Estimates, from a fitted model

compound | ML-estimated bandgap [eV]
SnSb2O3F2 = 3.15
Y4GaSbSe9 = 1.44
Cs2Hg3Ge2S8 = 2.80
Cu1.95ZnSn0.0148Ge0.3552Si0.64Se4 = 1.71
silver aluminum gallium telluride AgAl0.24Ga0.76Te2 = 1.49
SrNa2GeSe0.75S3.25 = 3.43
potassium lithium oxide KLiO = 4.05
potassium calcium iodide K4CaI6 = 5.24
ordered CdGeP0.5As1.5 = 0.92
Mn2FeMoS6 (space group P21/c) = 0.91
Ge3IO5F = 3.91
orthorhombic TeBr2 (tellurium dibromide) (space group Pnma) = 1.99
Mg0.43Ca0.57CO3 = 6.88
CaSbTeF3 = 2.57
trigonal SrCo2SiS4 (space group P3121) = 1.19
Fe3C16Cl2O21 = 3.85
Cs3Bi1.17Sb0.83Br9 = 2.40
Fe(FCO)2 = 3.26
Cd3Te2Br2O6 = 3.51
Al0.09Cr2.91BO6 = 3.02
monoclinic potassium niobium gallium arsenide K3Nb2Ga11As (space group Cc) = 0.73
Hg0.9432Zn0.0568Se = 0.50
sodium zinc zirconium oxide NaZn1.18Zr0.82O4 = 3.81
silver lithium iodide Ag0.1Li0.9I = 4.82